ML estimates for real and hypothetical materials (not calculations).

ML-HSE06 + SOC gives AlₓGa₁₋ₓP (x = 0.75)/In₀.₃₁₂₅Al₀.₆₈₇₅As₀.₃₁₂₅P₀.₆₈₇₅ on GaP(110) (remark: this method failed a lab check) a conduction band offset of In₀.₃₁₂₅Al₀.₆₈₇₅As₀.₃₁₂₅P₀.₆₈₇₅ with respect to Al₀.₇₅Ga₀.₂₅P of -0.2 eV.

ML-r²SCAN+rVV10 with HSE06 band edges gives Pb vacancy in Na2Pb3Cl8 (C2/m) (in the growth that favours it most) (remark: further charges may be stable) a defect formation energy with EF halfway between the VBM and CBM of 0.5 eV.